Surrogate-model predictions

| Crystal | Theory | Remark | Interfacial work of separation [J m⁻²] |
|---|---|---|---|
| cubic GaAs(110)/cubic Li2Te(111) interface | ML-r2SCAN+rVV10 | - | 0.36 |
| P6/mmm LaZn5(11-21) on P-62m Pt2Ge(10-11) | ML-r2SCAN+rVV10 | - | 3.4 |
| polar orthorhombic hafnia-structured HfO2(110)–Na(110) interface | ML-r2SCAN+rVV10 | this method failed a lab check: a work of adhesion's change between two substrates | 0.86 |
| face-centered cubic Al(110)/cubic HoTl(110) interface | ML-r2SCAN+rVV10 | - | 1.91 |
| orthorhombic Ti6Ge5(011)/tetragonal VNi3(112) interface | ML-r2SCAN+rVV10 | - | 3.84 |
| tetragonal NbP(001)/cubic Laves phase LuIr2(100) interface | ML-r2SCAN+rVV10 | - | 4.31 |
| tetragonal Pd4Se(001)/rhombohedral NaInSe2(10-14) interface | ML-r2SCAN+rVV10 | this method failed a lab check: work of separation | 1.47 |
| A15 W(110)/tetragonal PtS(101) interface | ML-r2SCAN+rVV10 | this method failed a lab check: work of separation | 3.45 |